Surrogate-model predictions

[ML-predicted r2SCAN+rVV10] film of Zr₃Si(110) on CoPt(100): work per unit area to separate the interface into two free surfaces = 5.15 J/m2
[ML-predicted r2SCAN+rVV10] film of YAg(110) on YNiSb(110) (remark: this method failed a lab check: work of separation): work per unit area to separate the interface into two free surfaces = 2.18 J/m2
[ML-predicted r2SCAN+rVV10] film of hexagonal La(0001) on YB₆(111): work per unit area to separate the interface into two free surfaces = 2.13 J/m2
[ML-predicted r2SCAN+rVV10] film of Ti(0001) on RbDyS₂(0001) (remark: this method failed a lab check: work of separation): work per unit area to separate the interface into two free surfaces = 0.37 J/m2